Q: What does ML-r²SCAN give for tetragonal LiMg4Ga2AgTe8 (space group I-42m) (remark: without LO-TO splitting)?
A: The ω_max(Γ) is 302 1/cm.

Task: estimate the ML-r²SCAN result for monoclinic K7NaAgF9 (space group C2/m) (remark: without LO-TO splitting).
Answer: ω_max(Γ) 320 1/cm

Task: estimate the ML-r²SCAN result for orthorhombic LaP2 (lanthanum diphosphide) (space group Pna21) (remark: without LO-TO splitting).
Answer: ω_max(Γ) 422 1/cm

Task: estimate the ML-r²SCAN result for tetragonal Sr4MgO5 (space group I4) (remark: without LO-TO splitting).
Answer: ω_max(Γ) 449 1/cm

Task: estimate the ML-r2SCAN+rVV10 result for orthorhombic CsNa2I3 (space group Pnma) (remark: without LO-TO splitting).
Answer: ω_max(Γ) 169 1/cm

Task: estimate the ML-r2SCAN+rVV10 result for orthorhombic PSe2F (space group Pnna) (remark: without LO-TO splitting).
Answer: ω_max(Γ) 716 1/cm

Q: What does ML-r2SCAN+U give for Mg(NbO3)2 (space group P21/c) (remark: without LO-TO splitting)?
A: The ω_max(Γ) is 884 1/cm.

Q: What does ML-r²SCAN give for monoclinic Ba4Sb3O10 (space group Cm) (remark: without LO-TO splitting)?
A: The ω_max(Γ) is 677 1/cm.